Output of a DFT surrogate (not first-principles results):

Task: estimate the ML-r2SCAN result for Ti$_{2}$MnGe$_{4}$Ru$_{2}$Rh$_{5}$ (P4/mmm, No. 123).
Answer: ε$_{2}$^inter(3 eV) 21.6

Task: estimate the ML-r2SCAN result for Ba2TaIr4Ge3 (P4/mmm).
Answer: ε$_{2}$^inter(3 eV) 13.8

Q: What does ML-r2SCAN give for Ca3CoGa10 (Pmmm)?
A: The ε$_{2}$^inter(3 eV) is 18.3.

Task: estimate the ML-r2SCAN result for TiZr$_{4}$Fe$_{2}$Sc (P4/mmm, No. 123).
Answer: ε$_{2}$^inter(3 eV) 17.2

Q: What does ML-r2SCAN give for Tm6YS8 (Fm-3m)?
A: The ε$_{2}$^inter(3 eV) is 0.85.

Task: estimate the ML-r2SCAN result for Sc$_{4}$Y$_{2}$La$_{3}$ (P-3m1, No. 164).
Answer: ε$_{2}$^inter(3 eV) 9.7

Q: What does ML-r2SCAN give for AuZr$_{2}$Ni (P4/mmm, No. 123)?
A: The ε$_{2}$^inter(3 eV) is 11.4.

Task: estimate the ML-r2SCAN result for Sn$_{3}$Ga$_{2}$CaBa (P2/c, No. 13).
Answer: ε$_{2}$^inter(3 eV) 17.2

Q: What does ML-r2SCAN give for Ti5Nb2Pd3 (R-3m)?
A: The ε$_{2}$^inter(3 eV) is 15.3.

Q: What does ML-r2SCAN give for RhBaSiN (P4/nmm, No. 129)?
A: The ε$_{2}$^inter(3 eV) is 8.2.

Q: What does ML-r2SCAN give for ZrSc (P4/nmm, No. 129)?
A: The ε$_{2}$^inter(3 eV) is 12.7.

Task: estimate the ML-r2SCAN result for GePtAl (Pnma, No. 62).
Answer: ε$_{2}$^inter(3 eV) 12.1

Task: estimate the ML-r2SCAN result for Pd$_{6}$MnMg (P4/mmm, No. 123).
Answer: ε$_{2}$^inter(3 eV) 12.1

Q: What does ML-r2SCAN give for Ga$_{2}$Pt$_{8}$Si (C2/m, No. 12)?
A: The ε$_{2}$^inter(3 eV) is 13.3.

Q: What does ML-r2SCAN give for Rh$_{2}$Mg$_{3}$La$_{2}$ (C2/m, No. 12)?
A: The ε$_{2}$^inter(3 eV) is 12.7.

Task: estimate the ML-r2SCAN result for Pd$_{6}$Sr$_{2}$Sb (R-3m, No. 166).
Answer: ε$_{2}$^inter(3 eV) 9.6